cubic Rb2O(110)/cubic SrCl2(110)
functional: ML-r2SCAN+rVV10 with HSE06 band edges
VBM of the film relative to the substrate: 3.03 eV

rhombohedral CsICl2(0001)/tetragonal SnO2(100)
functional: ML-r2SCAN+rVV10 with HSE06 band edges
VBM of the film relative to the substrate: 2.36 eV

trigonal ZrS2(0001)/tetragonal Si3Ge(110) [diamond structure (100)]
functional: ML-r2SCAN+rVV10 with HSE06 band edges
VBM of the film relative to the substrate: -0.86 eV

cubic Li2S(110)/cubic Y3Al5O12(110)
functional: ML-r2SCAN+rVV10 with HSE06 band edges
VBM of the film relative to the substrate: 1.89 eV

orthorhombic RuGa2(010)/cubic SrTiO3(100), coincidence cell 2
functional: ML-r2SCAN+rVV10 with HSE06 band edges
VBM of the film relative to the substrate: 3.05 eV

hexagonal GaN(10-10)/rhombohedral Ga3PO7(11-20)
functional: ML-r2SCAN+rVV10 with HSE06 band edges
VBM of the film relative to the substrate: 1.67 eV

P21/c Mg3P2O8(011) on I41/a CaMoO4(001)
functional: ML-r2SCAN+rVV10 with HSE06 band edges
VBM of the film relative to the substrate: 0.08 eV

P4mm BaTiO3(210) on Fm-3m Mg2Sn(111)
functional: ML-r2SCAN+rVV10 with HSE06 band edges
VBM of the film relative to the substrate: -3.67 eV

SiC(110) [F-43m]/pyrochlore Gd2Ti2O7(110)
functional: ML-r2SCAN+rVV10 with HSE06 band edges
remark: 4f levels left out
VBM of the film relative to the substrate: 2.30 eV

Ama2 Sr2GeSe4(010) on Fm-3m BaF2(110)
functional: ML-r2SCAN+rVV10 with HSE06 band edges
VBM of the film relative to the substrate: 4.45 eV

F-43m BAs(110) on Fm-3m PbSe(110)
functional: ML-r2SCAN+rVV10 with HSE06 band edges
VBM of the film relative to the substrate: 0.21 eV

rhombohedral CdCN2(01-12)/tetragonal MgH2(100), coincidence cell 2
functional: ML-r2SCAN+rVV10 with HSE06 band edges
VBM of the film relative to the substrate: 1.13 eV

cubic NaBr(110)/rhombohedral Tl2O(0001)
functional: ML-r2SCAN+rVV10 with HSE06 band edges
VBM of the film relative to the substrate: -1.95 eV

B1 MgO(100)/marcasite-type OsSb2(010)
functional: ML-r2SCAN+rVV10 with HSE06 band edges
VBM of the film relative to the substrate: -1.16 eV

cubic AgBr(110)/chalcopyrite CuBS2(110)
functional: ML-r2SCAN+rVV10 with HSE06 band edges
VBM of the film relative to the substrate: -0.27 eV

orthorhombic Ba2ZnAs2(110)/orthorhombic LiC(101)
functional: ML-r2SCAN+rVV10 with HSE06 band edges
VBM of the film relative to the substrate: 3.69 eV